Machine-learning estimates, not calculations

formula; space group; system; theory; remark; transition level above valence band (-2/-3) [eV]
2H-WSe2; P63/mmc; Ti on W's site next to Zn on W's site; ML-HSE06; shallow levels aren't counted; 1.32